Estimates from a network trained on simulations for possibly hypothetical materials:

Within ML-r2SCAN, PtHf5 (P-62m, no. 189) is found to have a cell volume per atom of 21.0 Å³ per atom.

Within ML-r2SCAN, La11O20 (P-1, no. 2) is found to have a cell volume per atom of 16.2 Å³ per atom.

Within ML-r2SCAN+rVV10, TaPd2CuSe4 (P-42m, no. 111) is found to have a cell volume per atom of 24.2 Å³ per atom.

Within ML-r2SCAN, Mg2Sb3 (I4/mmm, no. 139) is found to have a cell volume per atom of 26.6 Å³ per atom.

Within ML-r2SCAN, MgSbF5 (P21/c) is found to have a cell volume per atom of 13.6 Å³ per atom.

Within ML-r2SCAN, TaV2Ge6 (C222) is found to have a cell volume per atom of 15.0 Å³ per atom.

Within ML-r2SCAN+rVV10, Ca2Ga2GeBi2Te (Pn-3m) is found to have a cell volume per atom of 27.1 Å³ per atom.

GaIrYSr (Amm2, no. 38) was studied in ML-r2SCAN, where its cell volume per atom equals 25.3 Å³ per atom.

ordered Ba0.5Ca0.5AuAs (Pnnm, no. 58) was studied in ML-r2SCAN, where its cell volume per atom equals 24.9 Å³ per atom.

Rh5AlTa2B2 (P4/mbm, no. 127) was studied in ML-r2SCAN, where its cell volume per atom equals 12.9 Å³ per atom.

Within ML-r2SCAN, BaZrV2O8 (P-3, no. 147) is found to have a cell volume per atom of 16.6 Å³ per atom.

La9Hf3Zr4In6Au2 (P4mm) was studied in ML-r2SCAN, where its cell volume per atom equals 27.9 Å³ per atom.

PdMg2Sr2 (C2/c, no. 15) was studied in ML-r2SCAN, where its cell volume per atom equals 30.4 Å³ per atom.

Within ML-r2SCAN, Pt7ScSb2 (I4/mmm) is found to have a cell volume per atom of 17.9 Å³ per atom.

Within ML-r2SCAN, Tc4Ge4BN (R-3m, no. 166) is found to have a cell volume per atom of 13.6 Å³ per atom.

Within ML-r2SCAN, WTaNaN4 (Pm, no. 6) is found to have a cell volume per atom of 13.9 Å³ per atom.